Output of a DFT surrogate for known or invented materials (not simulated directly):

Formula	Theory	Remark	Result
AlxGa1−xAs (x = 0.3125)/In0.125Ga0.875As0.9375P0.0625 on Al0.3125Ga0.6875As(001)	ML-HSE06 with spin–orbit coupling	this method failed a lab check	VBO (Al0.3125Ga0.6875As − In0.125Ga0.875As0.9375P0.0625) -0.20 eV
Ge/AlxGa1−xAs (x = 0.625) on InP(110)	ML-HSE06 with spin–orbit coupling	this method failed a lab check	VBO (Ge − Al0.625Ga0.375As) 0.89 eV
InxGa1−xAs (x = 0.4375)/In0.3125Al0.6875As0.5Sb0.5 on In0.0625Ga0.9375P(001)	ML-HSE06 with spin–orbit coupling	this method failed a lab check	VBO (In0.4375Ga0.5625As − In0.3125Al0.6875As0.5Sb0.5) -0.35 eV
In0.0625Al0.9375As0.1875Sb0.8125/InxAl1−xAs (x = 0.25) on In0.375Al0.625P(001)	ML-HSE06 with spin–orbit coupling	this method failed a lab check	VBO (In0.0625Al0.9375As0.1875Sb0.8125 − In0.25Al0.75As) 0.97 eV